CoBO3 in R-3c, rhombohedral by ML-DFT (r2SCAN) => electron Frohlich coupling 0.58
SeCrO4 in Cc, monoclinic by ML-DFT (r2SCAN) => electron Frohlich coupling 2.54
KLaSiSe4 in P2_1, monoclinic by ML-r2SCAN+rVV10 and r2SCAN => electron Frohlich coupling 3.27
BaPr2CuO5 in I4/mcm, tetragonal by ML-DFT (r2SCAN) => electron Frohlich coupling 6.1
CaP2O6 in Immm by ML-DFT (r2SCAN) => electron Frohlich coupling 2.66
Y3In5O12 in Cc, monoclinic by ML-DFT (r2SCAN) => electron Frohlich coupling 1.47
LaNdO3 in Pnma by ML-DFT (r2SCAN) => electron Frohlich coupling 4.6
Rb12Hf2BeIr3O20 in C2/m, monoclinic by ML-DFT (r2SCAN) => electron Frohlich coupling 6.9
Sn2TeS6 in C2/m by ML-r2SCAN+rVV10 and r2SCAN => electron Frohlich coupling 1.17
CsSbS2 in C2/c by ML-r2SCAN+rVV10 and r2SCAN => electron Frohlich coupling 3.05
KAsSe2 in C2/c, monoclinic by ML-r2SCAN+rVV10 and r2SCAN => electron Frohlich coupling 1.62
Na4PbO4 in P-1 by ML-DFT (r2SCAN) => electron Frohlich coupling 2.03
LaSc3Co12Rh4O24 in P2_1, monoclinic by ML-DFT (r2SCAN) => electron Frohlich coupling 2.66
Ca3Al2Ge3O12 in C2 by ML-DFT (r2SCAN) => electron Frohlich coupling 1.92
MgZn3F8 in Cm, monoclinic by ML-DFT (r2SCAN) => electron Frohlich coupling 3.8
Rb3InS3 in C2/m, monoclinic by ML-r2SCAN+rVV10 and r2SCAN => electron Frohlich coupling 2.31
Ca2PdF6 in Cmce, orthorhombic by ML-DFT (r2SCAN) => electron Frohlich coupling 15.5
LuF3 (lutetium(III) fluoride) in Cmcm, orthorhombic by ML-DFT (r2SCAN) => electron Frohlich coupling 3.9
TiPb3O8 in Immm, orthorhombic by ML-DFT (r2SCAN) => electron Frohlich coupling 1.05
SrAgInSe3 in P2_1/m, monoclinic by ML-DFT (r2SCAN) => electron Frohlich coupling 0.86
La6TeO12 in R-3 by ML-DFT (r2SCAN) => electron Frohlich coupling 2.99
Ag2GeSiS4 in Pmn2_1, orthorhombic by ML-DFT (r2SCAN) => electron Frohlich coupling 1.26
RbBa2YZrTe4S4 in P-1 by ML-r2SCAN+rVV10 and r2SCAN => electron Frohlich coupling 1.65
CaMg3F8 in Cm, monoclinic by ML-DFT (r2SCAN) => electron Frohlich coupling 4.5